Compound & Space group & Theory & Static relative permittivity \\
\hline
BiCrO3 & P-1 & ML-r2SCAN+U and HSE06 & 28 \\
CaGa$_{2}$Ge$_{2}$O$_{6}$ & R$\bar{3}$ & ML-HSE06 & 8 \\
Cu$_{2}$LaO$_{4}$ & C2/c & ML-r2SCAN and HSE06 & 14 \\
CuGe$_{2}$InSe$_{4}$ & I$\bar{4}$2m & ML-r²SCAN & 26 \\
La3Lu5O12 & Ia-3d & ML-r²SCAN & 17 \\
N$_{7}$NaZr$_{5}$ & Cmcm & ML-r²SCAN & 44 \\
B$_{2}$InIrO$_{6}$ & R$\bar{3}$ & ML-PBEsol+U & 9 \\
LiBH$_{16}$C$_{12}$O$_{7}$ & P$\bar{1}$ & ML-r2SCAN and r2SCAN+rVV10 & 3.9 \\
Mg$_{11}$O$_{16}$Ti$_{4}$ & C2 & ML-r2SCAN+U and PBEsol+U & 14 \\
YZrCuWO8 & P2/c & ML-r²SCAN & 26 \\
Ni$_{6}$O$_{13}$Sn$_{2}$Sr$_{3}$ & P2$_{1}$ & ML-r2SCANh & 12 \\
BRuTeO6 & C2/c & ML-PBEsol+U & 18 \\